Learned estimates of DFT results (not calculations).

We ran ML-r2SCAN on Be8Cd8Ge16AsP31 (space group P1) and found that its E is 126 GPa.
We ran ML-r2SCAN on monoclinic Ag<sub>2</sub>CdGeTeS<sub>3</sub> (space group Cm) and found that its E is 43 GPa.
We ran ML-r2SCAN on GaNi2Si2 (space group P4/nmm) and found that its E is 152 GPa.
When tetragonal Ca<sub>2</sub>IrInN (space group P4/mmm) is calculated with ML-r2SCAN, the E is 104 GPa.
When trigonal Cu<sub>3</sub>Mg<sub>2</sub>Fe (space group P-3m1) is calculated with ML-r2SCAN, the E is 110 GPa.
We ran ML-r2SCAN+U on monoclinic Rb<sub>3</sub>Cr<sub>4</sub>Co<sub>3</sub>Ni<sub>2</sub>O<sub>18</sub> (space group C2/m) and found that its E is 82 GPa.
We ran ML-r2SCAN on Cu2Al7 (space group P-31m) and found that its E is 116 GPa.
When monoclinic C<sub>2</sub>H<sub>4</sub>Rb<sub>2</sub>N<sub>2</sub>O<sub>6</sub>Te (space group P2<sub>1</sub>/c) is calculated with ML-r2SCAN+rVV10, the E is 31 GPa.